B2SeSICl (C2/m), (001) surface by ML-r2SCAN+rVV10 -> VBM depth below vacuum 6.0 eV
indium in palladium at 500 K by ML-r²SCAN -> ΔG_seg at grain boundaries -0.1 eV
CoSn(10-10) deposited on ZrOS(110) by ML-r2SCAN+rVV10 with HSE06 band edges (remark: this method failed a lab check) -> n-type Schottky barrier height 1.0 eV
tetragonal Ga2Sr3O6 (I4/mmm, No. 139), Dy_Sr defect by ML-r2SCAN with HSE06 band edges (remark: further charges may be stable; 4f levels left out) -> (+1/0) CTL above the VBM 2.8 eV
non-crystalline As51Sb10Se39 by an ML model of a learned potential -> density 4.6 g/cm³
tetragonal zinc diarsenide (P43212, No. 96), Si_As defect by ML-HSE06 (remark: further charges may be stable) -> (0/-1) CTL above the VBM 0.4 eV
hexagonal Pt2LaCaSb2 (P63/mmc, No. 194) by ML-r2SCAN+rVV10 -> unscreened plasma frequency 3.7 eV
orthorhombic PbAl2P2 (Cmm2, No. 35) by ML-r2SCAN+rVV10 -> modulus of rigidity 31 GPa